ML estimates for real and hypothetical materials:

ML-r²SCAN+rVV10 with HSE06 band edges run on interface between Co(0001) and SrF2(110) finished: n-SBH = 3.8 eV